Approximate values from a learned model for materials that may not exist (not simulated directly).

When cubic Y3Au3Bi4 [I-43d, cubic] is calculated with ML-HSE06 hybrid DFT, the estimated band gap Eg is 0.7 eV. We ran ML-HSE06 hybrid DFT on Tm4Mn4Sn7 [I4/mmm] (remark: 4f levels left out) and found that its estimated band gap Eg is 0.0 eV. When rhombohedral SrHfNi3Se4S2 [R-3, rhombohedral] is calculated with ML-HSE06 hybrid DFT, the estimated band gap Eg is 1.5 eV. When orthorhombic BaZr4N6 [Cmcm, orthorhombic] is calculated with ML-GW (G0W0 from HSE06), the estimated band gap Eg is 1.6 eV.